These calculated values have been blurred a little, so none is exact.

Estimated n-type Schottky barrier for In2AsP(001) covered by Ni2B (remark: this method failed its lab check) (approximate r²SCAN with HSE06 band edges): about 0.2 eV.
The short answer is that the approximate r²SCAN with HSE06 band edges n-type Schottky barrier for Si(001) covered by Ru2Si, with Ba segregation (remark: this method failed its lab check) is -0.19 eV.
For the n-type Schottky barrier for the interface between Fe(110) and Al2O3(0001) (corundum structure), the approximate r²SCAN+rVV10 with HSE06 band edges value is about 4.68 eV.
Result for c-BN(110) covered by TaV2 (remark: this method failed its lab check), approximate r²SCAN with HSE06 band edges level, n-type Schottky barrier: 3.2 eV.
In approximate r²SCAN with HSE06 band edges, the n-type Schottky barrier associated with Ga2AsSb(110) covered by CaSi (remark: this method failed a lab check: a barrier's change between two contacts on one III–V crystal; this method failed a lab check: a barrier's change between two nitrides or other such compounds on Si or Ge) is about 0.59 eV.
The approximate r²SCAN with hybrid band edges functional places the conduction-band offset ΔE_c (MgSiO3 minus Ge7Sn) for a MgSiO3/Ge7Sn stack (remark: a learned potential made the glass; this method failed its lab check) at about 3.89 eV.
With approximate r²SCAN+rVV10 with HSE06 band edges, the n-type Schottky barrier for NdMg2(111) on top of tetragonal ZrO2(101) (remark: this method failed a lab check: a barrier's change between two metals on one substrate; 4f levels left out) is 0.42 eV.
